README: all listed values are machine-learned estimates of what the stated method would give and should not be cited as calculations or measurements. Some random noise has been added.

For the interface segregation energy (lowest-energy interface site minus semiconductor bulk site) for substitutional tellurium on the Si site at an interface site in the PtSi/SiGe (110) stack (remark: an idealized interface), the ML-estimated r2SCAN value is -2.0 eV.
Within ML-estimated HSE06, the binding energy E_b for neutral defects (> 0 is attractive) for the vacancy–tungsten complex (Vac_Te–W_i) in CdTe comes to about 1.9 eV.
The ML-estimated r2SCAN data give the segregation energy (dopant energy at the best interface site minus that inside the semiconductor) for the Mo_i defect at the plane of contact between CrGe (FeSi type) and Si (111) (remark: an idealized interface) as -2.21 eV.
As for the Pd (001)/MgO (110) boundary decorated with 9.4 atoms of chromium per square nanometre (remark: not checked against measurements), the interfacial work of separation with ML-estimated r2SCAN comes out at about 2.43 J m⁻².
What does ML-estimated HSE06 give for the binding energy (positive if they attract) (between neutral defects) of a pair made of a sodium interstitial defect and hydrogen on the carbon site (Na_{i}–H_{C}) in 4H-silicon carbide (No. 186)? 3.69 eV.
Going by ML-estimated r2SCAN, the segregation energy (best interface site versus semiconductor bulk, negative values favour pile-up) for the Sb_Si substitutional defect at an interface site in the LaGe/Si (100) stack (remark: an idealized interface) should be -1.28 eV.
Applied to the Au (111)/NbC (110) stack with 1.1e15 hydrogen atoms per square centimetre between the layers (remark: this method has passed no lab check, and failed one on pairs that react), ML-estimated r2SCAN+rVV10 gives the relaxed work of separation as 1.3 J m⁻².
The ML-estimated r2SCAN value of the bulk-to-interface segregation energy for an interface between TiNi₂Ga and Si (111) containing a substitutional sulfur atom (remark: an idealized interface) is -1.3 eV.
The ML-estimated r2SCAN data give the dopant segregation energy (positive if the dopant prefers the semiconductor interior to every interface site) for an interface between NiGa (CsCl type) and SiGe (100) containing an interstitial iron atom (remark: an idealized interface) as about -2.5 eV.
Within the ML-estimated r2SCAN+rVV10 approximation, the relaxed separation work for a layer of Na (110) on a substrate of Sn-terminated Zr₂SnC (0001) with oxygen at 1.19 monolayer coverage sandwiched between them (remark: this method has passed no lab check, and failed one on pairs that react) takes the value 1.5 J m⁻².
